Estimates, from a fitted model

ML-estimated work function [eV]
La0.6Sr2.4Mn2O7 4.42
KBi0.85Sb0.15Te2 4.41
Lu2FeGe2P2O11 4.30
Cr0.6H0.4B2 4.99
RbAg3Au 2.85
Nb2Ge 4.11
cubic Ge0.55Nb3.45 (Pm-3n) 4.19
Cr0.2Ge0.8 4.62
LiBi(PSe3)2 5.15
SiP2Se6 5.13
Mn0.85B0.15 4.12
H2Se 4.61
Ce1.5La0.5O3 2.23
Ba3P2S8 4.58
Sn0.63Ge0.37Bi6Te10 5.08
Li0.88Zn0.12Ge1.9Ga0.1N3 5.35